Machine-learning estimates, not calculations

orthorhombic Ni2Ge(001) covered by tetragonal Sn(100) | surrogate r2SCAN+rVV10 | interfacial work of separation 3.01 J/m2
tetragonal AgLaOS(001) covered by hexagonal Co(10-10) | surrogate r2SCAN+rVV10 (remark: this method failed a lab check: work of separation) | interfacial work of separation 1.71 J/m2
Cmcm CrB(111) on Fm-3m K2PtCl6(110) | surrogate r2SCAN+rVV10 (remark: this method failed a lab check: work of separation) | interfacial work of separation 0.62 J/m2
trigonal SrMg2N2(0001) covered by tetragonal Ti2N(110) | surrogate r2SCAN+rVV10 (remark: this method failed a lab check: work of separation) | interfacial work of separation 2.66 J/m2